Machine-learning estimates, not calculations

We ran estimated hybrid DFT (HSE06) on the complex formed by a beryllium-for-aluminum substitution and a nitrogen-for-oxygen substitution in theta-Al2O3 and found that its pair binding energy (Be(Al)[−] + N(O)[+] → (Be(Al)–N(O))[0], positive = bound) is 1.11 eV.

We ran surrogate hybrid DFT (HSE06) on the complex formed by an aluminum-for-silicon substitution and fluorine in an interstitial position in 4H-SiC (P6_3mc) (remark: shallow levels aren't counted) and found that its (2−/0) level relative to the valence band maximum is 1.59 eV.

When the complex formed by a lanthanum-for-zirconium substitution and a phosphorus-for-oxygen substitution in monoclinic ZrO2 is calculated with ML-predicted hybrid DFT (HSE06) (remark: shallow levels aren't counted), the (+/2+) level relative to the valence band maximum is 2.65 eV.

We ran estimated hybrid DFT (HSE06) on the complex formed by a hafnium vacancy and cobalt in an interstitial position in ferroelectric orthorhombic HfO2 and found that its pair binding energy (V(Hf)[4−] + Co(i)[2+] → (V(Hf)–Co(i))[2−], positive = bound) is 3.66 eV.

We ran surrogate hybrid DFT (HSE06) on the complex formed by lithium in an interstitial position and sodium in an interstitial position in Si-I and found that its pair binding energy (Li(i)[+] + Na(i)[+] → (Li(i)–Na(i))[2+], positive = bound) is -0.33 eV.